Estimates, from a fitted model

# ML-estimated phonon thermal conductivity [W/(m K)]; ML-estimated bulk modulus [gigapascals]
GdNiSb is 4.3 91
KCeO2 (R-3m) is 4.8 76
CrCsTe2 is 1.4 31.0
TiN0.558C0.372 is 35 267
Mn4Fe8Ni9Sn3 is 6.1 127
NaPPtS3 is 1.6 26.2
SrMg2Bi2 (P-3m1) is 3.9 36.3
Ba0.02Yb0.94Mn3.98As12.07 is 2.5 82
InBiS3 is 1.1 43.7
Hg0.97Co0.03I2 is 0.36 13.5
Rb6Pb3Se16As4 is 0.40 16.3
GeBi3ErTe7 is 0.52 38.2
CdSrAs2 is 1.2 51
Gd3Ge0.02Mg0.5S7Si0.98 (P63) is 1.2 71
Nb0.765CuAsW0.085 is 2.8 143
Sn0.91In0.1Te is 1.3 37.6
Al2GeRu5 is 5.1 233
NbCo2Si is 14 225
Lu2Ni12Zn7 is 5.4 142
ZnNiP is 3.8 128
CsLuMgTe3 is 1.0 20.1
Rb2Tm2SnS6 is 1.3 31.8
Nb0.86Co0.8Ni0.2Sb is 3.5 145
Sr5Te6 is 4.0 35.8